# ML estimates for known or invented materials

non-crystalline hafnium silicon lutetium oxynitride (Hf0.84Si0.1Lu0.06O0.788N0.788); ML-r²SCAN+rVV10 (remark: a learned potential made the glass); gravimetric density: 9.5 g/cm³